Learned estimates of DFT results (not simulated directly).

ML-r2SCAN+rVV10 run on amorphous Sn63Ga23Si14 oxide (remark: a learned potential made the glass) finished: Young modulus = 117 GPa
ML-r2SCAN run on Zr41Ni16Ir6B37 glass (remark: a learned potential made the glass; the modulus is about 15% above a fully relaxed glass's) finished: Young modulus = 156 GPa
ML-r2SCAN+rVV10 run on Zr32In4S64 glass (remark: a learned potential made the glass) finished: Young modulus = 62 GPa
ML-r2SCAN+rVV10 run on Ag24Ge23Te46S7 glass (remark: a learned potential made the glass) finished: Young modulus = 33.0 GPa
ML-r2SCAN run on Ni33Ga23Co23B21 glass (remark: a learned potential made the glass; the modulus is about 15% above a fully relaxed glass's) finished: Young modulus = 136 GPa
ML-r2SCAN+rVV10 run on amorphous Ni83Ta10Hf7 oxide (remark: a learned potential made the glass) finished: Young modulus = 110 GPa
ML-r2SCAN+rVV10 run on amorphous Si75Ir25 oxynitride with 43% N (remark: a learned potential made the glass) finished: Young modulus = 138 GPa
ML-r2SCAN+rVV10 run on (Al2O3)0.5(B2O3)0.139(CaO)0.23(SiO2)0.131 glass (remark: a learned potential made the glass) finished: Young modulus = 101 GPa
ML-r2SCAN+rVV10 run on Ge68C32 glass (ρ = 2.537 g/cm³) (remark: a learned potential made the glass) finished: Young modulus = 145 GPa
ML-r2SCAN+rVV10 run on amorphous P59Ca23La18 oxynitride with 37% N (remark: a learned potential made the glass) finished: Young modulus = 84 GPa
ML-r2SCAN+rVV10 run on amorphous Zn70Al12Sn11Ga7 oxide (remark: a learned potential made the glass) finished: Young modulus = 104 GPa
ML-r2SCAN+rVV10 run on amorphous Hf56Lu44 oxynitride with 50% N (remark: a learned potential made the glass) finished: Young modulus = 142 GPa